Ta2HfMn5Si2 (P4/mbm) was studied in ML-r²SCAN, where its incompressibility equals 164 GPa.
Zr9Bi3Pt2Au2Se14 (Pm) was studied in ML-r²SCAN, where its incompressibility equals 63 GPa.
Al5As3S3 (Pmm2) was studied in ML-r²SCAN, where its incompressibility equals 50.6 GPa.
Within ML-r²SCAN, NaLiReTcS4O4 (P2_12_12_1) is found to have an incompressibility of 17.8 GPa.
Within ML-r2SCAN+U, Y4MnFe7O20 (P2) is found to have an incompressibility of 176 GPa.
Y2RuIrNi (Imm2) was studied in ML-r²SCAN, where its incompressibility equals 140 GPa.
Rb2GeRh4I2 (P3m1) was studied in ML-r2SCAN+rVV10, where its incompressibility equals 40.3 GPa.
Rb2Li2TiS4 (P42/mcm) was studied in ML-r2SCAN+rVV10, where its incompressibility equals 28.0 GPa.
Within ML-r2SCAN+rVV10, Ge6Li3Cl2OTl (P2_1/c) is found to have an incompressibility of 36.2 GPa.
La2O2S (P-3m1) was studied in ML-r²SCAN, where its incompressibility equals 104 GPa.
Zn5Na4Bi (Ibam) was studied in ML-r²SCAN, where its incompressibility equals 28.7 GPa.
Lu7Al12 (P-1) was studied in ML-r²SCAN, where its incompressibility equals 80 GPa.
ZnInAlSe4 (I-4) was studied in ML-r²SCAN, where its incompressibility equals 39.1 GPa.
Within ML-r²SCAN, LaPaO4 (P4/mmm) is found to have an incompressibility of 196 GPa.
Within ML-r2SCAN+rVV10, cesium selenide (Cs2Se) (Fd-3m) is found to have an incompressibility of 14.0 GPa.
U20Si16C3 (P6/mmm) was studied in ML-r²SCAN, where its incompressibility equals 105 GPa.